a HfSiS contact to 1L-GaS was studied in ML-r2SCAN+rVV10, where its rigid work of separation equals 0.25 J/m^2.

Within ML-r2SCAN+rVV10, a ZrSiTe contact to 1L-MoTe2 is found to have a rigid work of separation of 0.29 J/m^2.